Estimates, from a fitted model

# ML-estimated high-frequency dielectric constant; ML-estimated Debye temperature [kelvin]; ML-estimated fundamental band gap [eV]; ML-estimated formation enthalpy [eV per atom]
Ti0.95W0.05Cl3 3.75 210 1.7 -1.83
CsCa9As3Br10 4.12 230 2.8 -2.04
VS0.95Se0.06 10.1 460 0.36 -1.14
YTlTe2 9.1 170 1.0 -1.18
Sm0.97Er0.03F3 2.50 360 9.4 -4.41
Ge0.79Sn0.21S2 5.2 230 3.1 -0.46
Hf0.57Y0.43O1.9 4.09 510 5.0 -3.87
Ag3 Be3 S6 Sb1 6.6 270 2.2 -0.60
Sm0.04In1.96Te3 8.9 160 1.0 -0.46
Ba3 Ho1 La3 O9 4.02 330 4.8 -3.47
As2 Hf1 In2 Se8 9.8 180 1.3 -0.62
F11 I2 Na1 2.41 200 4.9 -1.69
SrTb2Ta2N6 8.4 410 1.6 -1.55
La4Te2N2O 7.2 220 1.7 -2.22
Al0.1Cr1.9FeS4 11.2 380 1.0 -0.75
Y1.7In0.3O3 3.63 470 5.0 -3.61
Cu0.04Tl0.96GaSe2 8.2 170 1.7 -0.62
Si0.25C0.75F4 1.66 220 11.8 -2.33
In1 Nd3 Ni1 Se7 7.5 230 1.2 -1.52
Al1 Au1 S2 6.8 240 2.9 -0.82
NdGaSi2O7 3.11 510 6.3 -3.16
Gd3 N1 O3 Se2 Ti1 7.2 310 1.0 -2.82
Zn0.3Fe0.7S [P63mc] 7.6 300 1.4 -0.68
Cs1 Ga1 O2 [R-3m, rhombohedral] 3.13 280 4.9 -2.11
O3 Sc1 Te1 4.28 370 3.8 -2.45
Ga0.9B0.1N 5.1 650 3.5 -0.73
Ge1 Zn2 17.8 320 0.71 -0.04
O8 Sn1 V4 [F-43m, cubic] 6.2 530 0.72 -2.41
Li9N0.77Se3.23 4.36 420 3.0 -1.17
Bi2 Co1 O4 5.3 230 2.2 -1.28
Tl0.96Na0.04YbSe2 8.5 160 1.2 -1.38
Ca3 Cl7 Tl1 2.95 210 5.5 -2.42